Properties predicted by machine learning for possibly hypothetical materials (not calculations):

crystal & symmetry & system & method & remark & result \\
\hline
Co2NbSe2 & R-3c, rhombohedral & - & ML-r2SCAN+rVV10 & - & energy of formation -0.4 eV per atom \\
Fr2AgTlCl6 & Fm-3m, cubic & - & ML-r2SCAN+rVV10 & - & mean electron mass 0.24 electron masses \\
amorphous Zr9Si alloy & - & - & ML-r2SCAN+rVV10 & a learned potential made the glass & Young's modulus 79 GPa \\
La3Y2TlZn2O11 & P1 & - & ML-r2SCANh & without LO-TO splitting & top optical phonon 596 cm⁻¹ \\
K2Ra9Zn4O14 & C2/m, monoclinic & - & ML-HSE & - & estimated band gap 3.2 eV \\
PdPo7O16 & C2 & - & ML-r²SCAN & - & shear modulus 48 GPa \\
a-Hf–Lu–Al–O–N (24.2 at.% Hf, 8.2 at.% Lu, 8.6 at.% Al, 29.5 at.% O and 29.5 at.% N) & - & - & ML-r²SCAN & a learned potential made the glass & static dielectric constant 20 \\
Sr2Nb3Si4Ge2 & P4/mmm, tetragonal & - & ML-r²SCAN & - & shear modulus 57 GPa \\
nickel(II) molybdate(100) slab & Cmcm, orthorhombic & from the bulk band edges & ML-r2SCAN+U & - & ionization potential 8.6 eV \\
AgZn6Cu & P4/mmm, tetragonal & - & ML-r²SCAN & - & plasma frequency 8.8 eV \\
Rh3Ag on amorphous HfO2 with 2 O/nm² between them & - & - & ML-r²SCAN & a learned potential made the glass; this method failed a lab check & effective work function 4.9 eV \\
RaZnCO4 & Pbca, orthorhombic & temperature: 300 & ML-r²SCAN & - & mean lattice thermal conductivity with one isotope of each element at 300 K by the Boltzmann equation in r2SCAN 1.0 W/(m K) \\